All results below come from a machine-learned surrogate that estimates what the named method would give; none is a calculation or measurement. Some random noise has been added.

Within the estimated r2SCAN approximation, the work of separation for the V (110)/fluorite-structured PbF2 (111) interface with Cl at an areal density of 5.5 nm^-2 (remark: not checked against measurements) takes the value 0.6 J m⁻².
For the E_bind (energy released on pairing) for neutral pair from neutral constituents for the complex formed by an interstitial palladium atom and an yttrium-on-calcium substitution in CaF₂ (#225), the estimated HSE06 value is about 1.1 eV.
In the estimated r2SCAN description of Au (001) deposited over 8.0 atoms of Al per square nanometre on Ga2O3 (010) (β-gallia type) (remark: not checked against measurements), the relaxed work of separation (impurity left on the energetically preferred surface) is 2.6 J m⁻².
For reference, the estimated r2SCAN bulk-to-interface segregation energy for one Sc atom in an interstitial position at the buried interface of YSb (rock salt)-covered Ge (001) (remark: an idealized interface) is -2.2 eV.
The work of separation that estimated r2SCAN assigns to Au (111) deposited over 2.8e14 atoms/cm² of O on Ta-terminated ε-Fe2N-structured Ta2N (10-11) (remark: not checked against measurements) is 2.0 J m⁻².
Turning to the defect in Si-I made by adding a single F interstitial to the vacancy-centred S3V cluster, the estimated HSE06 interstitial trapping energy (energy before capture minus energy after, neutral charge states throughout) amounts to 3.5 eV.
The estimated r2SCAN result for the solute segregation energy (energy with the dopant at its preferred interface site less that with it in the semiconductor) of substitutional Ga on the Si site at the interface of Si (110) with an overlayer of Be (remark: an idealized interface) is -1.2 eV.
For the Sb-on-Si substitution at the interface that Si (110) forms with ScAg (remark: an idealized interface), we find the estimated r2SCAN bulk-to-interface transfer energy (dopant energy at the best interface site minus that in the semiconductor) to be -1.1 eV.
The estimated HSE06 functional places the binding energy of the added interstitial for the vacancy-dopant cluster AsV in diamond cubic Si (Fd-3m) after capturing an extra Cu atom between lattice sites (remark: all defects neutral) at 3.73 eV.
Here the binding energy (positive if they attract) (between neutral defects) for the boron-ruthenium pair (Bᵢ–Ruᵢ) in cubic ZnTe is given by estimated HSE06 as about 3.24 eV.
For a vacancy of In next to As on Zn's site in InGaZnO4 (P2/m, an ordered alloy), estimated HSE06 gives the binding energy (neutral pair from neutral constituents, energy cost of separating the pair) as 4.8 eV.
The value we adopt for the estimated HSE06 binding energy of the added interstitial of an interstitial N atom trapped by a vacancy with two Zn on neighbouring lattice sites in diamond cubic Si (Fd-3m) (remark: all defects neutral) is 4.4 eV.
In the case of the As-on-Si substitution at the interface of HfN0.52O1.22 on SiGe (001) (remark: an idealized interface; a learned potential made the glass), the segregation energy (energy change on moving the dopant from inside the semiconductor to its most stable interface site) from estimated r2SCAN is about -0.5 eV.
Evaluating the best-site segregation energy (interface minus semiconductor interior) for ZrSi on Ge (111) with substitutional In on the Ge site at the interface (remark: an idealized interface) with estimated r2SCAN gives -1.4 eV.
Going by estimated r2SCAN, the interfacial segregation energy for Mo at an interstitial site at the plane of contact between NbNi3 (relaxed from COD 1522733) and Si (111) (remark: an idealized interface) should be about -2.6 eV.
Based on estimated r2SCAN, the best-site segregation energy for an interface between ZrW2 (relaxed from COD 1540828) and Si (110) containing one Sb atom in place of a host Si atom (remark: an idealized interface) is estimated at -0.62 eV.
